* orthorhombic Sr2Cu2Sn (No. 65): ML-r²SCAN plasma frequency 4.38 eV
* Ba5V3O12F apatite, O on the F site (O_F): ML-HSE06 (remark: further charges may be stable) transition level above valence band (+1/0) 0.30 eV
* P6_3mc GaN (10-10)/F-43m CuI (110) heterojunction: ML-r2SCAN+rVV10 with HSE06 band edges valence offset (film less substrate) -1.38 eV
* orthorhombic ScCo2Pt (No. 69): ML-r²SCAN plasma frequency 3.64 eV
* BaTiO3/SrHfO3 on SrZr0.5Sn0.5O3(001): an ML model of a dielectric-dependent hybrid + SOC (remark: this method failed a lab check) electron barrier from the first layer into the second 2.46 eV
* BiHf/amorphous ZrO2 gate stack, with 2 interfacial O atoms per nm²: ML-r²SCAN (remark: a learned potential made the glass; this method failed a lab check) effective work function 3.56 eV
* Fm-3m KBr (100)/Fd-3m Si (100) heterojunction: ML-r2SCAN+rVV10 with HSE06 band edges valence offset (film less substrate) -3.12 eV
* Hf15Ti4C16As4 (Pnma): ML-r2SCAN, quasi-harmonic to first order mean linear thermal expansion at 300 K by r2SCAN 6.4 10⁻⁶/K
* tetragonal NaCuMnSe2 (No. 119), V_Na migration, ion charge: 2, path: the easiest: ML-r2SCAN on a learned potential's paths migration barrier 0.46 eV
* amorphous Se0.67Ag0.17Y0.16: ML-r2SCAN+rVV10 (remark: a learned potential made the glass) Young's modulus 33.8 GPa
* GaN channel with an amorphous Sc0.8Nd0.2O1.29N0.14 dielectric: ML-r2SCAN with hybrid band edges (remark: a learned potential made the glass; this method failed a lab check; 4f levels left out) electron barrier 1.53 eV
* I4/mcm W5Si3 (110) deposited on F-43m SiC (110): ML-r2SCAN+rVV10 with HSE06 band edges (remark: this method failed a lab check) electron barrier 0.55 eV